These calculated values have been blurred a little, so none is exact.

When a C-on-N substitution neighboring an Al-site vacancy in AlN (remark: C_N–v_Al can rearrange into a lower defect) is treated with approximate r2SCAN, the metastable (-/2-) charge transition level above the VBM is 1.6 eV.
Result for C on O's site next to Y on Hf's site in HfZrO4 (Pc, an ordered alloy), approximate r2SCAN level, metastable (+/0) charge transition level above the VBM: 2.20 eV.
The approximate r2SCAN energy barrier for three-dimensional migration for migration of the Zr interstitial in ZnTe (charge state +2, unpaired electrons: 2) (remark: The search reached its limit of time before it had tried every likely hop, so a lower path is likelier than usual; If the spin changes on the way, to 0 unpaired electrons, the barrier in r2SCAN could be as low as 1.25 eV) is about 1.5 eV.
Method: approximate r²SCAN+rVV10 with HSE06 band edges; property: ΦBp; structure: the V3Sb (110)/Sb2Se3 (100) contact (remark: this method failed a lab check: a barrier's change between two metals on one substrate); value: 0.3 eV.
The approximate r2SCAN prediction for the grain boundary segregation free energy of Hg in Pd at 450 K is -0.30 eV.
Checked the approximate HSE06 E_bind for neutral pair from neutral constituents (positive means attraction) for As at a substitutional site neighboring Ga at a substitutional site in Ge and got about 1.28 eV.
